* trigonal CrZnKF6 in P-31c: ML-r2SCAN+U shifted to the HSE06 gap refractive index n in the crystallographic c direction at λ = 589 nm 1.43
* V2YNi in P4/mmm: ML-r2SCAN B/G 2.10
* RhNiAsO6 in P42nm: ML-r2SCAN+U effective mass of holes in the a–b plane 3.8 m0
* tetragonal SnZnPdFe in I-4m2: ML-r2SCAN transverse sound velocity 2.05 km s⁻¹
* orthorhombic Rh9RuIr3Fe6Sc5 in Immm: ML-r2SCAN atomization energy per atom 5.74 eV/atom
* Ra2Cu2CoO2S2 in P21: ML-r2SCAN second-order elastic constant C12 52 GPa
* tetragonal Re5Ge3 in I4/mcm: ML-r2SCAN highest phonon frequency ω_max 286 cm-1
* rhombohedral CdPbTl2F6 in R-3: ML-r2SCAN+U+rVV10 DOS effective mass m*_DOS (holes) 4.1 m0